Estimates from a network trained on simulations for real and hypothetical materials (not first-principles results):

formula; symmetry; method; maximum thickness-shear electromechanical coupling coefficient k² [%]
Ga3AgAs2S2; P-4m2, tetragonal; ML-r2SCAN; 0.4
tungsten molybdenum telluride WMo2Te6; P3m1, trigonal; ML-r2SCAN; 0.4
zinc aluminum tin oxide ZnAl2SnO6; R3, rhombohedral; ML-r2SCAN; 1.5
RuBaTeO6; P312, trigonal; ML-r2SCAN and HSE06; 0.8
CsH2SbO4; Fdd2, orthorhombic; ML-r2SCAN; 0.6
bismuth ruthenium molybdenum oxide BiRuMoO6; P42nm, tetragonal; ML-r2SCAN+U and HSE06; 4.1
SnZnLa6GeS14; R3m, rhombohedral; ML-r2SCAN; 11.7
Ga2CS; I-42d; ML-r2SCAN; 1.1